Neural-network predictions for materials that may not exist:

[ML-r2SCAN with HSE06 band edges] Rh2Ge–Ge(111) interface (remark: this method failed a lab check): n-type Schottky barrier height = 0.7 eV
[ML-r2SCAN with HSE06 band edges] ZrGa–ZnO(0001) interface (remark: this method failed a lab check): n-type Schottky barrier height = -0.8 eV